Surrogate-model predictions

Formula  System  Functional  Remark  Result
polar orthorhombic HfO2  nearest-neighbour configuration of the Se-on-O substitution and As substituting for Hf  estimated HSE06  -  neutral binding energy 1.12 eV
α-Al2O3  interstitial Cu next to interstitial Cu  surrogate HSE06  -  binding energy with pair and constituents neutral 2.69 eV
β-Ga2O3  molybdenum atom occupying a gallium site beside arsenic at an oxygen site  ML-predicted HSE06  -  energy gain upon As_O(+4) + Mo_Ga(+3) → As_O–Mo_Ga(+7) -2.53 eV
3C-SiC  first-neighbour pair formed by the Cl_C substitutional defect and the Ga_C substitutional defect  ML-HSE06  shallow levels aren't counted  thermodynamic charge transition level (+1/0) from the valence band 2.05 eV